Estimates for ideal, clean interfaces

Fm-3m PbF2(110) on P63/mmc SrIn2P2(10-10)
functional: ML-estimated r²SCAN+rVV10
ideal work of separation (W_sep): 0.43 J/m²

Pm-3m RuAl(100) on P21/m HfSe3(10-1)
functional: ML-estimated r²SCAN+rVV10
remark: this method failed a lab check: work of separation
ideal work of separation (W_sep): 3.28 J/m²